Machine-learning estimates, not calculations

[ML-HSE06] zircon, ZrSiO4, single La atom replacing Zr next to Ag at a site normally held by Zr (remark: shallow levels aren't counted): position of the -3/-4 level above the VBM = 2.55 eV
[estimated HSE06] rock-salt MgO, first-neighbour pair formed by the F-on-O substitution and a single Ni interstitial (remark: shallow levels aren't counted): E(+3/+2) − E_VBM = 1.68 eV
[surrogate HSE06] wurtzite BeO, single C interstitial adjacent to one B atom in place of a host Be atom (remark: shallow levels aren't counted): ε(+3/+2) referenced to the valence band edge = 2.5 eV
[ML-predicted HSE06] 4H-SiC, As on C's site next to N on C's site (remark: shallow levels aren't counted): energy of the +2/0 transition above the valence band top = 2.73 eV
[ML-estimated HSE06] InGaZnO4 in P2/m, Fe substituting for Zn next to a Se atom occupying an O site, an ordered alloy (remark: shallow levels aren't counted): +1/0 level, VBM-referenced = 2.14 eV
[ML-estimated HSE06] wurtzite AlN in P63mc, Fe_Al-H_i pair (remark: shallow levels aren't counted): transition level for 0/-1 relative to the VBM = 4.17 eV
[ML-HSE06] silicon, substitutional Sc on the Si site paired with a single Cl interstitial at nearest-neighbour distance (remark: shallow levels aren't counted): position of the +2/+1 level above the VBM = 0.05 eV
[ML-estimated HSE06] alpha-Al2O3, I on the O sublattice as a nearest neighbour of F at a site normally held by O (remark: shallow levels aren't counted): +3/+2 thermodynamic level (from VBM) = 0.38 eV
[surrogate HSE06] zircon-type HfSiO4, Ga on Hf's site next to Re on Hf's site (remark: shallow levels aren't counted): +2/+1 level relative to the VBM = 2.13 eV
[estimated HSE06] hexagonal BN, Sc occupying one B site and C substituting for B on neighbouring sites (remark: shallow levels aren't counted): ε(0/-1) referenced to the valence band edge = 4.82 eV
[surrogate HSE06] wurtzite GaN in P63mc, complex of Na on the Ga site and Zn on the Ga site (remark: shallow levels aren't counted): E(-1/-2) − E_VBM = 1.04 eV
[ML-estimated HSE06] C in Fd-3m, Al replacing a C atom paired with an In atom occupying a C site (remark: shallow levels aren't counted): transition level above valence band (0/-1) = 3.82 eV